Estimates for ideal, clean interfaces

## I4/mcm Zr₂Si(101) deposited on Fm3̄m DyH₂(110)
surrogate r2SCAN+rVV10 results
work of separation per unit area: 1.88 J m⁻²

## Fm3̄m Al(100) deposited on Pm3̄m Ti₃AlN(100)
surrogate r2SCAN+rVV10 results
work of separation per unit area: 3.08 J m⁻²

## P3̄1c Ti₃O(0001) deposited on R3̄m Ba₃V₂O₈(0001)
surrogate r2SCAN+rVV10 results
remark: this method failed a lab check: work of separation
work of separation per unit area: 0.51 J m⁻²

## Pm-3m BaSnO3(100) on Pnma BaCl2(100)
surrogate r2SCAN+rVV10 results
work of separation per unit area: 0.81 J m⁻²